Read every value below as a machine-learned estimate of what the stated method would give, not as a calculation or measurement. Some random noise has been added.

Modelling a vacancy whose nearest neighbours include two Si and one In in diamond-cubic Ge (Fd-3m) with surrogate HSE06, one finds that the total association energy (energy released when the vacancy and all dopants come together, all species neutral) is about 1.16 eV.
The value we adopt for the surrogate HSE06 pair binding energy (neutral pair from neutral constituents, > 0 is attractive) of a titanium–sodium defect pair (Ti_i–Na_i) in BN (F-43m, No. 216) is 3.79 eV.
We consider one Bi atom in place of a host Si atom at the interface of Si(001) with an overlayer of ScCu (remark: an idealized interface), for which the surrogate r2SCAN segregation energy per atom (most stable interface position minus a position inside the semiconductor) is -0.8 eV.
We consider a zinc atom occupying a tungsten lattice site complexed with a silver atom occupying a tungsten lattice site in 2H-Se₂W (P6₃/mmc, hexagonal), for which the surrogate HSE06 binding energy Eb for neutral pair from neutral constituents (energy cost of separating the pair) is 1.0 eV.
In this work, the pairing energy (> 0 is attractive) for neutral defects for substitutional zinc on the germanium site paired with substitutional tantalum on the germanium site (Zn$_\text{Ge}$–Ta$_\text{Ge}$) in zinc-blende SiGe (modeled as an ordered alloy) at the surrogate HSE06 level is 0.9 eV.
[surrogate HSE06] The incremental interstitial binding energy for Co at an interstitial site bound to a cluster of four Zn substituted next to a vacancy in diamond cubic elemental silicon (remark: all defects neutral) is 1.5 eV.
The surrogate HSE06 prediction for the E<sub>b</sub> for neutral defects (energy released on pairing) of the Fe interstitial complexed with the W interstitial in cubic diamond (C) is 4.25 eV.
Checked the surrogate HSE06 E$_{bind}$ (neutral defects, energy cost of separating the pair) for the antimony-copper pair (Sb$_\text{Sc}$–Cu$_\text{i}$) in C-type scandium sesquioxide and got 1.0 eV.
Result for the Cl–Sc complex (Cl_i–Sc_i) in Cu2O (Pn-3m), surrogate HSE06 level, E_bind (positive means attraction) for neutral defects: about 2.41 eV.
